Properties predicted by machine learning for possibly hypothetical materials

## AgCrHfS$_4$ in Cm
ML-HSE06 with spin-orbit coupling results
estimated bandgap: 1.67 eV

## Yb2FeRuO6 in Immm
ML-HSE06 hybrid DFT results
estimated bandgap: 0.56 eV

## Ba$_2$FeTaO$_6$ in Fm-3m
ML-HSE06 hybrid DFT results
estimated bandgap: 3.59 eV

## KPu$_3$Cl$_8$ in Pm-3m
ML-HSE06 hybrid DFT results
estimated bandgap: 0.04 eV

## Ga$_4$AsP$_3$ in Amm2
ML-evGW0 results
estimated bandgap: 2.19 eV

## In$_2$(CN$_2$)$_3$ in C2/m
ML-GW (G₀W₀@r2SCAN) results
estimated bandgap: 3.43 eV

## SnMo2O8 in P-3m1
ML-HSE06 hybrid DFT results
estimated bandgap: 5.08 eV

## Ca$_8$PtGe$_{15}$O$_{40}$ in Pm
ML-HSE06 hybrid DFT results
estimated bandgap: 3.31 eV

## C$_{20}$H$_{28}$N$_6$O$_6$ in P-1
ML-HSE06 hybrid DFT results
estimated bandgap: 3.75 eV

## SrTbAg4O8 in I-4m2
ML-HSE06 hybrid DFT results
remark: 4f levels left out
estimated bandgap: 0.00 eV

## Rb$_2$Ba$_6$CuAg$_4$F$_{26}$ in C2/m
ML-HSE06 hybrid DFT results
estimated bandgap: 0.75 eV

## Cu3SnHgSb10N in Cc
ML-HSE06 hybrid DFT results
estimated bandgap: 0.04 eV

## AlBH$_3$Cl$_3$ in P2
ML-DD-r2SCANH results
estimated bandgap: 8.96 eV

## Y$_4$PSe$_3$ in I4/mmm
ML-HSE06 hybrid DFT results
estimated bandgap: 0.00 eV

## LiCaGa$_3$N$_4$ in I4$_1$/a
ML-HSE06 hybrid DFT results
estimated bandgap: 3.19 eV

## SrSe in Cmcm
ML-G0W0 with spin-orbit coupling results
estimated bandgap: 3.63 eV

## KAlB$_{14}$ in Imma
ML-HSE06 hybrid DFT results
estimated bandgap: 1.86 eV

## Ba7GePb6Sc2O24 in R32
ML-DD-r2SCANH with spin-orbit coupling results
estimated bandgap: 2.48 eV

## C13H14CdCl2N2 in P2/c
ML-HSE06 hybrid DFT results
estimated bandgap: 4.05 eV

## La4Hf4MgSc4O20 in P21
ML-HSE06 hybrid DFT results
estimated bandgap: 1.60 eV

## Y$_2$SnS$_4$ in Fd-3m
ML-HSE06 hybrid DFT results
estimated bandgap: 1.93 eV

## Mg$_4$TiPt$_5$ in P4/mmm
ML-HSE06 hybrid DFT results
estimated bandgap: 0.00 eV

## Ti$_2$S$_3$ in R-3
ML-HSE06 hybrid DFT results
estimated bandgap: 0.04 eV

## Tl2MgSiSe4 in I-42m
ML-HSE06 hybrid DFT results
estimated bandgap: 1.37 eV